ML estimates for known or invented materials.

We ran ML-r2SCAN on InHfP14 in Pnma and found that its estimated energy gap is 0.00 eV.
When IrPd8Pt2 in C2/m, monoclinic is calculated with ML-PBEsol + spin-orbit coupling, the ρ(300 K) is 21.1 uOhm cm.